Estimates for ideal, clean interfaces

crystal	theory	remark	W_sep [J/m²]
cubic DyH2(111) grown on orthorhombic InVO4(010)	estimated r2SCAN+rVV10	this method failed a lab check: work of separation	2.2